Learned estimates of DFT results for materials that may not exist (not first-principles results):

Within ML-HSE06, Ba3B2O6 (space group Pnnm, orthorhombic) is found to have a predicted band gap of 5.21 eV.
Within ML-HSE06, Si7H6Sr2O8 (space group P2) is found to have a predicted band gap of 3.94 eV.
Sr3NbO8 (space group Immm) was studied in ML-HSE06, where its predicted band gap equals 2.08 eV.
BeNH (space group P4/nmm) was studied in ML-HSE06, where its predicted band gap equals 4.78 eV.
HgCd2SeS2 (space group P3m1) was studied in ML-HSE06, where its predicted band gap equals 1.03 eV.
Within ML-GW (G₀W₀@r²SCAN), SiGe4 (space group P-1) is found to have a predicted band gap of 0.91 eV.
Mo2SnMg3Ba3C4 (space group R3m, rhombohedral) was studied in ML-HSE06, where its predicted band gap equals 0.00 eV.
AlLaBaS4 (space group P21/m, monoclinic) was studied in ML-HSE06, where its predicted band gap equals 2.71 eV.
Ca2OSe (space group R-3m, rhombohedral) was studied in ML-G0W0 with spin-orbit coupling, where its predicted band gap equals 4.13 eV.
RbTiO10N3 (space group P21/c, monoclinic) was studied in ML-HSE06, where its predicted band gap equals 4.51 eV.
Zr2ON2 (space group Cmc21, orthorhombic) was studied in ML-HSE06, where its predicted band gap equals 3.01 eV.
Within ML-HSEsol, Sn4GaBaTe4S3 (space group Cmmm, orthorhombic) is found to have a predicted band gap of 0.00 eV.
Within ML-HSEsol, TcZnYN4 (space group P4122, tetragonal) is found to have a predicted band gap of 1.84 eV.
Sn7Zn8Sr8Ge9AsN31 (space group P1, triclinic) was studied in ML-HSEsol, where its predicted band gap equals 2.12 eV.
GeTiO4 (space group I41md, tetragonal) was studied in ML-HSE06, where its predicted band gap equals 3.16 eV.
Al4Ga3BO12 (space group R-3m) was studied in ML-GW (G₀W₀@r²SCAN), where its predicted band gap equals 7.18 eV.